Estimates, from a fitted model

compound | ML-estimated thermal conductivity [W/(m K)]
Na2ZrTeO6 = 3.73
Li2Ti0.92Ge0.08TeO6 = 3.39
HoMn4P12 (holmium manganese phosphide) = 6.4
cubic Ca2.88Fe0.09Mg0.03Ga1.25In0.75Si3S12 (Ia-3d) = 1.38
SrFPbBiSe0.4S2.6 = 0.78
Sr2FeNbO6 (strontium iron niobium oxide) = 3.41
Zn0.9Mg0.1Se (zinc magnesium selenide) = 5.3
Lu3Fe5O12 (lutetium iron oxide) = 5.8
K5GeP3 = 1.25
HfAgP (hafnium silver phosphide) = 5.9
TlK9Te5 (thallium potassium telluride) = 0.86
tetragonal TmBiSe2O (P4/nmm) = 1.37
Zn0.71Hg0.29Te = 1.56
CsK2I3 (cesium potassium iodide) = 1.17
Sc1.3Yb0.7Si2O7 = 5.1
Hg0.61Cd0.39Te = 0.96
Ag2Cu4Y4O11 (silver copper yttrium oxide) = 3.03
HoZn4As2 (P42/mnm) = 2.06
LaBiTe2O = 1.22
CeBe4P12 = 6.9
RbGd(SO4)2 = 2.38
Y0.98Nd0.02VO4 (yttrium neodymium vanadium oxide) = 9.3
SnSeO = 5.3
CsLaSnS4 (P21) = 0.81